Calculated results with some random noise added

[approximate HSE06] monoclinic hafnium oxide (space group P21/c), Si substituting for Hf adjacent to C substituting for O (remark: C_O–Si_Hf(+6) has rearranged away from the named sites; C_O–Si_Hf(+6) may not be converged): transition level below conduction band (+6/+4) = 3.36 eV
[approximate HSE06] magnesium oxide, H interstitial defect adjacent to Ga substituting for Mg: binding energy (positive if they attract) (Ga_Mg(+1) + H_i(-1) → Ga_Mg–H_i(0)) = 1.24 eV
[approximate HSE06] bixbyite indium oxide, Zr substituting for In adjacent to Mo substituting for In: binding energy (positive if they attract) (between neutral defects) = 0.05 eV
[approximate HSE06] 3C-silicon carbide, O hopping between interstitial positions, q=0 (remark: r2SCAN's barrier changed by +0.33 eV from the smaller supercell to the larger, so it may not be converged in the cell's size): migration barrier (in all three dimensions) = 2.77 eV